Surrogate-model predictions

## Fddd TiGe2(001) on C2/m In2Ge2O7(010)
ML-predicted r²SCAN+rVV10 results
remark: this method failed a lab check: work of separation
work of separation per unit area: 1.97 J/m^2

## film of tetragonal Ta<sub>3</sub>B<sub>2</sub>(100) on bcc W(110)
ML-predicted r²SCAN+rVV10 results
work of separation per unit area: 5.54 J/m^2

## film of TiSi<sub>2</sub>(010) (Cmcm) on bcc Na(100)
ML-predicted r²SCAN+rVV10 results
work of separation per unit area: 1.26 J/m^2

## film of tetragonal AlInP<sub>2</sub>(001) [zincblende (100)] on tetragonal ZnCN<sub>2</sub>(100)
ML-predicted r²SCAN+rVV10 results
work of separation per unit area: 0.69 J/m^2

## film of delafossite PtCoO<sub>2</sub>(0001) on orthorhombic ThS<sub>2</sub>(001)
ML-predicted r²SCAN+rVV10 results
remark: this method failed a lab check: work of separation
work of separation per unit area: 3.26 J/m^2

## film of fcc Pd(100) on orthorhombic CsO(011)
ML-predicted r²SCAN+rVV10 results
remark: this method failed a lab check: work of separation
work of separation per unit area: 0.61 J/m^2

## Fm-3m PbTe(100) on P4/nmm BiOBr(001)
ML-predicted r²SCAN+rVV10 results
work of separation per unit area: 0.3 J/m^2

## film of oP<sub>10</sub>-CrB<sub>4</sub>(001) on orthorhombic TlAgTe(100)
ML-predicted r²SCAN+rVV10 results
remark: this method failed a lab check: work of separation
work of separation per unit area: 1.3 J/m^2

## Cmcm ScSi(001) on I4/mcm W2B(001)
ML-predicted r²SCAN+rVV10 results
work of separation per unit area: 3.55 J/m^2

## I4/mmm WSi2(001) on Pnma PtSi(101)
ML-predicted r²SCAN+rVV10 results
work of separation per unit area: 3.04 J/m^2

## film of cubic CoSi<sub>2</sub>(110) on orthorhombic KAuO<sub>2</sub>(011)
ML-predicted r²SCAN+rVV10 results
remark: this method failed a lab check: work of separation
work of separation per unit area: 1.92 J/m^2

## CoAl(110) bonded to MoSi<sub>2</sub>(101)
ML-predicted r²SCAN+rVV10 results
remark: this method has passed no lab check, and failed one on pairs that react
interface separation energy: 4.18 J/m^2

## film of cubic FeCo(110) on tetragonal GeO<sub>2</sub>(110)
ML-predicted r²SCAN+rVV10 results
remark: this method failed a lab check: work of separation
work of separation per unit area: 1.52 J/m^2

## film of fcc Pb(100) on cubic Ar(111)
ML-predicted r²SCAN+rVV10 results
remark: this method failed a lab check: work of separation
work of separation per unit area: 0.15 J/m^2

## Fd-3m LaMg2(111) on Fd-3m LaRu2(111)
ML-predicted r²SCAN+rVV10 results
work of separation per unit area: 2.38 J/m^2

## film of cubic VN(100) on cubic RbHgF<sub>3</sub>(100)
ML-predicted r²SCAN+rVV10 results
remark: this method failed a lab check: work of separation
work of separation per unit area: 2.34 J/m^2